Surrogate-model predictions

Calculations on Re on W's site next to interstitial F in 2H-WSe2 (space group P63/mmc) with ML-HSE yield a binding energy (positive if they attract) (Fermi level at the conduction band's bottom) of -0.05 eV. With ML-HSE, we obtain for the (Cr_i–O_i) defect complex in diamond cubic Si (space group Fd-3m, no. 227) a binding energy (positive if they attract) (Cr_i(0) + O_i(0) → Cr_i–O_i(0)) of 0.55 eV. With estimated HSE, we obtain for the (As_N–V_N) defect complex in wurtzite AlN a binding energy (positive if they attract) (As_N(0) + v_N(-2) → As_N–v_N(-2)) of 1.26 eV. Calculations on the (N_O–Na_Hf) defect complex in m-HfO2 with surrogate HSE yield a binding energy (positive if they attract) (N_O(+4) + Na_Hf(0) → N_O–Na_Hf(+4)) of 3.35 eV. Calculations on the (La_Zr–N_i) defect complex in monoclinic HfZrO4 (space group Pc, no. 7) (ordered alloy) with ML-HSE yield a binding energy (positive if they attract) (between neutral defects) of 2.33 eV. Calculations on Mg on Ca's site next to Zn on Ca's site in CaF2 (space group Fm-3m) with ML-HSE yield a binding energy (positive if they attract) (Mg_Ca(0) + Zn_Ca(-2) → Mg_Ca–Zn_Ca(-2)) of 0.36 eV. Calculations on Be on Al's site next to N on O's site in theta-Al2O3 (space group C2/m) with estimated HSE yield a binding energy (positive if they attract) (Be_Al(-1) + N_O(-1) → Be_Al–N_O(-2)) of -0.96 eV. Calculations on the (Ca_Si–Na_i) defect complex in alpha-quartz SiO2 with ML-estimated HSE yield a binding energy (positive if they attract) (Ca_Si(0) + Na_i(+1) → Ca_Si–Na_i(+1)) of 1.09 eV. Calculations on the (B_C–O_i) defect complex in diamond (C) with estimated HSE yield a binding energy (positive if they attract) (B_C(-1) + O_i(0) → B_C–O_i(-1)) of 0.28 eV. Calculations on Ni on Zn's site next to interstitial F in ZnTe (space group F-43m) with ML-predicted HSE yield a binding energy (positive if they attract) (Ni_Zn(-1) + F_i(-1) → Ni_Zn–F_i(-2)) of -0.17 eV. With ML-estimated HSE, we obtain for Sc on Si's site next to W on Si's site in 4H-SiC (space group P63mc) a binding energy (positive if they attract) (Fermi level at the conduction band's bottom) of -0.02 eV. Calculations on the (As_O–La_Y) defect complex in cubic Y2O3 (space group Ia-3, no. 206) with estimated HSE yield a binding energy (positive if they attract) (between neutral defects) of 0.2 eV.